Properties predicted by machine learning for possibly hypothetical materials

ZrLiKCl6 (P-31c), calculated at 300 K by ML-r2SCAN+rVV10 -> phonon frequency below which 90% of the heat is carried 106 cm-1
P12H8BrCl3 (P-1), calculated at 300 K by ML-r2SCAN+rVV10 -> phonon frequency below which 90% of the heat is carried 142 cm-1
NaHICl3 (Pmna), at 300 K by ML-r2SCAN+rVV10 -> phonon frequency below which 90% of the heat is carried 101 cm-1
BOF (boron oxyfluoride) (P4/nmm), calculated at 300 K by ML-r2SCAN -> phonon frequency below which 90% of the heat is carried 651 cm-1